{"formula": "CoCr2Te4", "sg": "C2/m", "case": "neutral Cr vacancy, Cr-rich", "xc": "ML-r²SCAN+rVV10", "formation energy [eV]": 1.6}
{"formula": "Mn2Zn5Li", "sg": "Fmmm", "xc": "ML-r2SCAN meta-GGA", "plasma frequency [eV]": 4.3}
{"formula": "Hf₅Th₄TaSbP₁₀", "sg": "P-1", "xc": "ML-r2SCAN meta-GGA", "formation energy [eV/atom]": -1.3}
{"formula": "non-crystalline Al₀.₅₃Hf₀.₄₂Si₀.₀₅O₁.₃₇N₀.₂₄", "xc": "ML-r²SCAN+rVV10", "remark": "a learned potential made the glass", "formation energy [eV/atom]": -3.1}
{"formula": "stack with a mixed oxide of lead (75%) and tantalum (25%) between amorphous SiO₂ and amorphous HfO₂", "xc": "ML-r2SCAN meta-GGA", "remark": "a learned potential made the glass; this method failed a lab check; the HfO2 is largely crystalline", "threshold shift [V]": -0.73}
{"formula": "a-Al₂O₃ with an AlSr metal gate", "xc": "ML-r2SCAN meta-GGA", "remark": "a learned potential made the glass", "unrelaxed work of separation [J/m²]": 1.9}
{"formula": "Ba2Cu2Cd2S5", "sg": "C2/m", "case": "(131) surface", "xc": "ML-r²SCAN+rVV10", "surface energy [J/m2]": 0.6}
{"formula": "ScOI", "sg": "Pmmn", "case": "Zr on Sc's site", "xc": "ML-HSE06 hybrid DFT", "remark": "further charges may be stable", "transition level above valence band (0/-1) [eV]": 3.5}
{"formula": "As (arsenic)", "sg": "R-3m", "case": "dilute Rh solute", "xc": "ML-r²SCAN+rVV10", "heat of solution from its element [eV]": 0.0}
{"formula": "HgBe4Ga2Se2", "sg": "P3m1", "xc": "ML-r2SCAN meta-GGA", "formation energy [eV/atom]": -0.2}
{"formula": "NaF (sodium fluoride)", "sg": "Fm-3m", "case": "(1 0 0) surface plane", "xc": "ML-r2SCAN meta-GGA", "surface energy [J/m2]": 0.4}
{"formula": "Sm₂SnMnO₆", "sg": "P2₁/c", "xc": "ML-HSE06 hybrid DFT", "electronic permittivity": 4.1}
{"formula": "Ba₃Sn₂O₅S₂", "sg": "P4/mmm", "case": "point defect Liᵢ, in the growth that favours it most", "xc": "ML-r²SCAN with HSE06 band edges", "remark": "further charges may be stable", "formation energy with Fermi level in mid gap [eV]": 0.3}
{"formula": "a-Fe₇₇Si₁₀P₁₀W₃", "xc": "ML-r2SCAN meta-GGA", "remark": "a learned potential made the glass", "density [g/cm³]": 7.5}
{"formula": "(0 0 1) TaW₂ReS₈ surface", "sg": "Cm", "xc": "ML-r2SCAN meta-GGA", "adsorption energy of C by r2SCAN [eV]": 4.8}
{"formula": "Sr3MoN4", "sg": "Pmn21", "xc": "ML-r2SCAN meta-GGA", "formation energy [eV/atom]": -1.0}